CH$_{4}$N$_{3}$Rb in Pnma, orthorhombic was studied in ML-r2SCAN+rVV10, where its conduction-band effective mass equals 1.36 m_e.
gallium-tellurium-selenium-sulfur glass (8 at.% Ga, 74 at.% Te, 12 at.% Se and 6 at.% S) was studied in ML-HSE06 (remark: a learned potential made the glass), where its predicted bandgap energy with band tails omitted equals 1.24 eV.
Within ML-HSE06, the (011) surface of BaHfTeSe2 in Pnma (from the bulk band edges) is found to have a valence band maximum below the vacuum level of 5.13 eV.
As17H20N2 in P21 was studied in ML-r2SCAN+rVV10, where its conduction-band effective mass equals 2.46 m_e.